Machine-learning estimates, not calculations

We ran ML-predicted r²SCAN+rVV10 on the hexagonal MoN(11-20)/hexagonal WN(10-12) interface and found that its work of separation is 4.01 J/m². We ran ML-predicted r²SCAN+rVV10 on P-3m1 Ag2F(10-10) on Pnnm PtGe2(110) and found that its work of separation is 1.63 J/m². When the cubic YB6(110)/orthorhombic Pb3O4(100) interface is calculated with ML-predicted r²SCAN+rVV10 (remark: this method failed a lab check: work of separation), the work of separation is 2.6 J/m². We ran ML-predicted r²SCAN+rVV10 on the cubic CoSi2(110)/orthorhombic Rh2O3(010) interface (remark: this method failed a lab check: work of separation) and found that its work of separation is 3.87 J/m². We ran ML-predicted r²SCAN+rVV10 on I4/mcm Pt3Ge(112) on P63/m Si3N4(10-10) (remark: this method failed a lab check: work of separation) and found that its work of separation is 2.55 J/m². When the tetragonal SrNb4O6(001)/hexagonal Ru(10-11) interface is calculated with ML-predicted r²SCAN+rVV10, the work of separation is 2.12 J/m². We ran ML-predicted r²SCAN+rVV10 on Fm-3m ZrC(100) on Pm-3m ZrIr3(111) and found that its work of separation is 3.17 J/m². When the cubic TiC(100)/tetragonal Ca4Bi2O(001) interface is calculated with ML-predicted r²SCAN+rVV10 (remark: this method failed a lab check: work of separation), the work of separation is 0.75 J/m². When Tl(0001) on Mo5Si3(101) is calculated with ML-predicted r²SCAN+rVV10 (remark: this method has passed no lab check, and failed one on pairs that react), the work of separation is 1.74 J/m². When AgMg(110) on ReO3(110) (rhenium trioxide structure) is calculated with ML-predicted r²SCAN+rVV10 (remark: this method has passed no lab check, and failed one on pairs that react), the work of separation is 1.57 J/m². We ran ML-predicted r²SCAN+rVV10 on the cubic Ni(111)/rhombohedral CaCN2(01-12) interface (remark: this method failed a lab check: work of separation) and found that its work of separation is 0.95 J/m². When the orthorhombic PtGe2(101)/cubic Sc3InN(100) interface is calculated with ML-predicted r²SCAN+rVV10, the work of separation is 3.15 J/m². We ran ML-predicted r²SCAN+rVV10 on the TaN(10-10) [P-6m2]/hexagonal Pt2B(0001) interface and found that its work of separation is 2.05 J/m². We ran ML-predicted r²SCAN+rVV10 on the orthorhombic Zr3AlN(021)/orthorhombic VB(010) interface and found that its work of separation is 4.64 J/m². We ran ML-predicted r²SCAN+rVV10 on the tetragonal Hf3Ge2(111)/orthorhombic ZnSiN2(100) interface (remark: this method failed a lab check: work of separation) and found that its work of separation is 3.03 J/m². When Fm-3m LaMg3(111) on I4/mcm W2B(101) is calculated with ML-predicted r²SCAN+rVV10, the work of separation is 3.08 J/m². We ran ML-predicted r²SCAN+rVV10 on P3121 IrGe4(10-11) on Fm-3m YSb(100) and found that its work of separation is 1.44 J/m². We ran ML-predicted r²SCAN+rVV10 on I4/mcm V5Si3(100) on Fm-3m Rh2P(111) and found that its work of separation is 4.27 J/m². We ran ML-predicted r²SCAN+rVV10 on the cubic Li2AgSb(110)/cubic RbAu(110) interface and found that its work of separation is 0.75 J/m². When the orthorhombic NbB(010)/monoclinic Ag2SiS3(001) interface is calculated with ML-predicted r²SCAN+rVV10 (remark: this method failed a lab check: work of separation), the work of separation is 2.11 J/m². We ran ML-predicted r²SCAN+rVV10 on the orthorhombic MgB4(100)/cubic CdSe(111)A interface and found that its work of separation is 0.7 J/m². We ran ML-predicted r²SCAN+rVV10 on the tetragonal AgAlTe2(101)/cubic AlSb(110) interface and found that its work of separation is 0.64 J/m². We ran ML-predicted r²SCAN+rVV10 on I4/mmm NbPd3(101) on Pnma Sn2S3(001) (remark: this method failed a lab check: work of separation) and found that its work of separation is 3.27 J/m². We ran ML-predicted r²SCAN+rVV10 on the cubic NbO(100)/cubic GaSb(110) interface (remark: this method failed a lab check: work of separation) and found that its work of separation is 2.15 J/m². When the orthorhombic TiSi(001)/trigonal CaMg2As2(0001) interface is calculated with ML-predicted r²SCAN+rVV10 (remark: this method failed a lab check: work of separation), the work of separation is 1.26 J/m². When P4/nmm WO3(001) on Pnma CaTiO3(001) is calculated with ML-predicted r²SCAN+rVV10, the work of separation is 0.94 J/m². We ran ML-predicted r²SCAN+rVV10 on Pm-3m Fe4N(110) on R3m CsGeI3(11-20) (remark: this method failed a lab check: work of separation) and found that its work of separation is 1.02 J/m². When the SiC(110) [F-43m]/orthorhombic CaCl2(010) interface is calculated with ML-predicted r²SCAN+rVV10, the work of separation is 1.15 J/m². We ran ML-predicted r²SCAN+rVV10 on the cubic TiTc(100)/monoclinic Ti8Se3(20-1) interface and found that its work of separation is 5.76 J/m². When the tetragonal Pt2Si(100)/tetragonal BaHfN2(001) interface is calculated with ML-predicted r²SCAN+rVV10 (remark: this method failed a lab check: work of separation), the work of separation is 1.13 J/m². When the cubic Li(111)/TiSi2(001) [Fddd] interface is calculated with ML-predicted r²SCAN+rVV10, the work of separation is 1.75 J/m². When the rhombohedral PdCoO2(0001)/orthorhombic Ru5Si3(100) interface is calculated with ML-predicted r²SCAN+rVV10, the work of separation is 4.91 J/m².